Approximate values from a learned model for possibly hypothetical materials (not first-principles results)

junction between PbHf0.25Ti0.75O3 and Sr0.5Ca0.5TiO3, (001) orientation, at the in-plane lattice constant of BaTiO3
functional: an ML model of a dielectric-dependent hybrid+SOC
remark: this method failed a lab check
valence band lineup (PbHf0.25Ti0.75O3 measured from Sr0.5Ca0.5TiO3): 0.82 eV

junction between PbSnO3 and SrZr0.75Ti0.25O3, (001) orientation, at the in-plane lattice constant of SrZrO3
functional: an ML model of a dielectric-dependent hybrid+SOC
remark: this method failed a lab check
valence band lineup (PbSnO3 measured from SrZr0.75Ti0.25O3): 0.76 eV

KTa0.25Nb0.75O3/Ba0.5Sr0.5Hf0.25Ti0.75O3 on SrTiO3(001)
functional: an ML model of a dielectric-dependent hybrid+SOC
remark: this method failed a lab check
valence band lineup (KTa0.25Nb0.75O3 measured from Ba0.5Sr0.5Hf0.25Ti0.75O3): -0.16 eV

junction between NaTa0.75Sb0.25O3 and PbTiO3, (001) orientation, at the in-plane lattice constant of Sr0.5Pb0.5TiO3
functional: an ML model of a dielectric-dependent hybrid+SOC
remark: this method failed a lab check
valence band lineup (NaTa0.75Sb0.25O3 measured from PbTiO3): -1.59 eV

junction between β-Al1.25In0.25Ga0.5O3 and β-Al0.75Ga1.25O3, (001) orientation, at the in-plane lattice constant of β-Al0.75In0.25GaO3
functional: an ML model of a dielectric-dependent hybrid+SOC
remark: this method failed a lab check
valence band lineup (β-Al1.25In0.25Ga0.5O3 measured from β-Al0.75Ga1.25O3): -0.16 eV

β-Al1.25In0.25Ga0.5O3/β-AlIn0.5Ga0.5O3 on β-Ga2O3(001)
functional: an ML model of a dielectric-dependent hybrid+SOC
remark: this method failed a lab check
valence band lineup (β-Al1.25In0.25Ga0.5O3 measured from β-AlIn0.5Ga0.5O3): -0.27 eV

junction between β-Al1.25In0.5Ga0.25O3 and β-Al0.25In0.25Ga1.5O3, (001) orientation, at the in-plane lattice constant of β-Al0.5In0.25Ga1.25O3
functional: an ML model of a dielectric-dependent hybrid+SOC
remark: this method failed a lab check
valence band lineup (β-Al1.25In0.5Ga0.25O3 measured from β-Al0.25In0.25Ga1.5O3): -0.15 eV

junction between BaSnO3 and AgNbO3, (001) orientation, at the in-plane lattice constant of PbTiO3
functional: an ML model of a dielectric-dependent hybrid+SOC
remark: this method failed a lab check
valence band lineup (BaSnO3 measured from AgNbO3): -1.34 eV

junction between NaSbO3 and Ba0.5Pb0.5SnO3, (001) orientation, at the in-plane lattice constant of Ba0.5Ca0.5Hf0.75Ge0.25O3
functional: an ML model of a dielectric-dependent hybrid+SOC
remark: this method failed a lab check
valence band lineup (NaSbO3 measured from Ba0.5Pb0.5SnO3): -0.60 eV

β-Al1.5In0.5O3/β-Al0.5In0.5GaO3 on β-Ga2O3(010)
functional: an ML model of a dielectric-dependent hybrid+SOC
remark: this method failed a lab check
valence band lineup (β-Al1.5In0.5O3 measured from β-Al0.5In0.5GaO3): -0.44 eV

junction between β-In0.25Ga1.75O3 and β-Al1.25In0.25Ga0.5O3, (−201) orientation, at the in-plane lattice constant of β-Ga2O3
functional: an ML model of a dielectric-dependent hybrid+SOC
remark: this method failed a lab check
valence band lineup (β-In0.25Ga1.75O3 measured from β-Al1.25In0.25Ga0.5O3): 0.28 eV

junction between SrSnO3 and La0.5Bi0.5Sc0.5Lu0.5O3, (001) orientation, at the in-plane lattice constant of SrZrO3
functional: an ML model of a dielectric-dependent hybrid+SOC
remark: this method failed a lab check
valence band lineup (SrSnO3 measured from La0.5Bi0.5Sc0.5Lu0.5O3): -1.32 eV

junction between SrHf0.5Ge0.5O3 and YInO3, (001) orientation, at the in-plane lattice constant of CaTiO3
functional: an ML model of a dielectric-dependent hybrid+SOC
remark: this method failed a lab check
valence band lineup (SrHf0.5Ge0.5O3 measured from YInO3): -0.80 eV

junction between β-AlIn0.25Ga0.75O3 and β-Ga2O3, (010) orientation, at the in-plane lattice constant of β-Al0.25Ga1.75O3
functional: an ML model of a dielectric-dependent hybrid+SOC
remark: this method failed a lab check
valence band lineup (β-AlIn0.25Ga0.75O3 measured from β-Ga2O3): -0.06 eV

junction between BiGaO3 and Ba0.5Sr0.5TiO3, (001) orientation, at the in-plane lattice constant of KTaO3
functional: an ML model of a dielectric-dependent hybrid+SOC
remark: this method failed a lab check
valence band lineup (BiGaO3 measured from Ba0.5Sr0.5TiO3): 0.59 eV

junction between β-Al1.25In0.5Ga0.25O3 and β-Al0.5Ga1.5O3, (001) orientation, at the in-plane lattice constant of β-In2S3
functional: an ML model of a dielectric-dependent hybrid+SOC
remark: this method failed a lab check
valence band lineup (β-Al1.25In0.5Ga0.25O3 measured from β-Al0.5Ga1.5O3): -0.24 eV